Values estimated by a neural network (not calculations).

Compound  Symmetry  Case  Theory  Remark  Result
HfOSe  P213  Se vacancy  ML-DD-RSH-CAM  further charges may be stable  (+1/0) defect level above the top of the valence band 2.47 eV
ScNiMg  Pnma  -  ML-HSE06  -  estimated E<sub>g</sub> 0.00 eV
Sr<sub>4</sub>LiAg<sub>2</sub>I<sub>11</sub>  C2/m, #12  (001) facet  ML-r²SCAN  -  ionisation energy 6.49 eV
amorphous Si73Al19Y8 oxynitride with 18% N  -  -  ML-r²SCAN  a learned potential made the glass  estimated E<sub>g</sub> including tail states 3.85 eV
Mg<sub>3</sub>Ta(H<sub>2</sub>YO<sub>3</sub>)<sub>8</sub>·4H<sub>2</sub>O  P1, #1  -  ML-HSE06  -  estimated E<sub>g</sub> 1.94 eV
Ru<sub>3</sub>OsP<sub>4</sub>  Pm, #6  -  ML-r²SCAN  -  ħω_p 2.91 eV
ZnHfO3  R-3  Tm on Zn's site  ML-r2SCAN with HSE06 band edges  further charges may be stable; 4f levels left out  (+1/0) defect level above the top of the valence band 5.24 eV
ZrGe<sub>2</sub>Te<sub>4</sub>  I-4, #82  (001) facet, from the bulk band edges  ML-HSE06  -  ionisation energy 4.85 eV
amorphous Si69Sr17Ta14 oxide  -  -  ML-r²SCAN  a learned potential made the glass  energy of formation (E<sub>form</sub>) -3.00 eV/atom
Sc<sub>6</sub>Ni<sub>5</sub>  C2/m, #12  -  ML-r²SCAN  -  ΔE<sub>f</sub> -0.37 eV/atom
NaLiPuS3  P1  (1-10) surface  ML-r2SCAN+rVV10  -  ionisation energy 5.23 eV
La7Pt4Sn2  I4cm  -  ML-r²SCAN  -  bulk resistivity at room temperature 255 μΩ-cm